Rough figures, taken from calculations and perturbed at random.

Based on approximate HSE06, the migration energy along [0 0 1] for Al migration by the interstitial mechanism in Si3N4 (P63/m, β-phase, charge +3) is estimated at about 0.01 eV.
For a system consisting of Al-site Y complexed with the O self-interstitial in α-aluminum oxide (R$\bar{3}$c), the approximate HSE06 binding energy of the complex for neutral pair from neutral constituents (isolated defects minus complex) is 0.88 eV.
Modelling Ga-site Mg complexed with As-site Si in gallium arsenide (GaAs) with approximate HSE06, one finds that the binding energy of the complex for Mg$_{\mathrm{Ga}}$′ + Si$_{\mathrm{As}}$′ ⇌ (Mg$_{\mathrm{Ga}}$–Si$_{\mathrm{As}}$)′′ (isolated defects minus complex) is about -0.55 eV.
With exchange and correlation described by approximate r2SCAN, the solute segregation energy ΔE$_{seg}$ referenced to a bulk-like site in Si for interstitial Na at the Ge/Si(001) interface (1.69×10¹⁴ atoms/cm²) is about -0.26 eV.
For Be on B's site next to a vacancy of As in cubic BAs (F-43m) (remark: Be_B–v_As can rearrange into a lower defect; v_As(0) can rearrange into a lower defect), approximate HSE06 gives the binding energy of the complex for neutral pair from neutral constituents (isolated defects minus complex) as 2.07 eV.
In the approximate r2SCAN description of Fe in place of Al or Ga at the interface of Al0.25Ga0.75As on GaAs(001) (1.56×10¹⁴ per cm²), the energy of partitioning from GaAs into Al$_{0.25}$Ga$_{0.75}$As is 0.0 eV.
The approximate r2SCAN+rVV10 with HSE06 band edges prediction for the Schottky barrier Φ$_n$ of an Ir(111) coating on corundum-structured Ga$_2$O$_3$(0001) is 1.98 eV.
The approximate r2SCAN functional places the triple donor level (3+/2+) above E$_v$ for N on O's site next to Sr on La's site in hexagonal La2O3 (P-3m1) (remark: the host may rearrange around N_O–Sr_La(+2)) at 1.04 eV.
Density functional theory with approximate r2SCAN+rVV10 with HSE06 band edges puts the CBO (Zr$_3$GeO$_8$ relative to HfO$_2$) for a tetragonal Zr$_3$GeO$_8$(001)/HfO$_2$(100) [Pca2$_1$] junction at -0.40 eV.
As for Si on La's site next to a vacancy of La in hexagonal La2O3 (P-3m1) (remark: the host may rearrange around Si_La–v_La(+1); Si_La–v_La can rearrange into a lower defect), the transition level (+/2-) above E$_v$ with approximate PBE0 comes out at 1.57 eV.
Entry for Be on Ga's site next to S on As's site in zinc-blende GaAs (F-43m): approximate HSE06 binding energy of the complex for neutral pair from neutral constituents (isolated defects minus complex) = about 1.8 eV.
The predicted transition level (2+/0) below E$_c$ for B-site Be complexed with a N vacancy in h-boron nitride, using approximate HSE06, is 5.42 eV.
For orthorhombic PdS$_2$(001) on orthorhombic AlInN$_2$(100) [wurtzite (11-20)], approximate r2SCAN+rVV10 gives the work of separation as about 1.35 J/m2.
Entry for Mg on Zr's site next to interstitial H in monoclinic ZrO2 (P21/c): approximate PBE0 binding energy of the complex for Mg$_{\mathrm{Zr}}$′′ + H$_{\mathrm{i}}$′ ⇌ (Mg$_{\mathrm{Zr}}$–H$_{\mathrm{i}}$)′′′ (isolated defects minus complex) = -0.2 eV.
